Machine-learning estimates, not calculations

Formula  Method  Work of separation [J/m²]
ZrIr3(110)/molybdenum mononitride (11-20)  ML-r²SCAN+rVV10  4.57